Machine-learning estimates, not calculations

{"formula": "monoclinic zirconia", "case": "Ta(Zr)–Sr(Zr)", "xc": "estimated HSE06", "complex binding energy (EF = Ev + Eg/2, energy cost of separating the pair) [eV]": 0.51}
{"formula": "HfZrO4", "sg": "Pc", "case": "Lu on Zr's site next to Sr on Hf's site, an ordered alloy", "xc": "ML-estimated HSE06", "complex binding energy (Lu(Zr)⁰ + Sr(Hf)⁺¹ -> (Lu(Zr)-Sr(Hf))⁺¹, energy cost of separating the pair) [eV]": 0.45}
{"formula": "α-alumina", "case": "Lu(Al)–Li(Al)", "xc": "ML-HSE06", "remark": "shallow levels aren't counted", "(0/-1) acceptor level above the valence band [eV]": 1.37}
{"formula": "cubic Y3Al5O12 (YAG)", "sg": "Ia-3d, #230", "case": "diffusion of the S(O)-V(O) complex, garnet, charge state 0", "xc": "ML-predicted r²SCAN", "migration barrier [eV]": 3.43}
{"formula": "cubic C (carbon)", "sg": "Fd-3m, #227", "case": "migration of the La interstitial, diamond-cubic, charge state +1", "xc": "ML-predicted r²SCAN", "migration barrier [eV]": 3.14}
{"formula": "wurtzite zinc oxide", "sg": "P6_3mc, #186", "case": "Si(Zn)–Mo(Zn)", "xc": "ML-predicted HSE06", "remark": "shallow levels aren't counted", "(+3/+2) triple donor level above the valence band [eV]": 1.93}
{"formula": "alpha-quartz silica", "case": "Zr(Si)–Zn(Si)", "xc": "ML-predicted HSE06", "remark": "shallow levels aren't counted", "(+1/0) donor level above the valence band [eV]": 0.12}
{"formula": "ZnTe", "sg": "F-43m", "case": "Te on Zn's site next to interstitial Na", "xc": "ML-HSE06", "remark": "shallow levels aren't counted", "(+2/+1) double donor level above the valence band [eV]": 0.07}